Estimates, from a fitted model

Columns: ML-estimated electrical resistivity ρ [μΩ·cm]; ML-estimated bulk modulus K [GPa]
BiVSO = 111 90
CeP2 = 235 79
Cr2N0.1Ga1.9Si = 152 120
CdAlHo4 = 105 57
Ni8In7La21N12 = 142 80
Cu17Y2 = 10.7 120
AuFe2CdNbEu = 134 100
hexagonal Y0.5Nd0.5 (space group P6_3/mmc, hexagonal) = 74 37
Ta0.49Mo0.51 = 7.0 230
Hf4ZnN5 = 42.8 230
Al2Si18Ni3Pt6 = 28.2 160
V4Ge3 = 319 140
TaTiV = 64 140
Er6Si2Sn = 123 71
PrNi4P12 = 157 140
Mn3Sn2S2 = 273 53
orthorhombic Nb5W3 (space group Ibam, orthorhombic) = 10.5 220
Eu2Ga3Pt = 91 67
Zr0.6Ta0.4B = 20.6 210
AgOs2O6 = 71 210
ErOs2In = 59 170
Co2DyB2C = 52 190
hexagonal CoSnNd (space group P-62m, hexagonal) = 240 90
TmRu6Ge5Ga = 116 190
NiLiSe = 86 57
Mn3.76Ge0.24 = 156 130
Rb0.96Sr0.04 = 17.5 2.6
CeAl4 = 40.3 78
CoHfSi5 = 51 150
HoB2Pd2C = 92 180
Ga2O = 35.1 64
SrBi2 = 73 40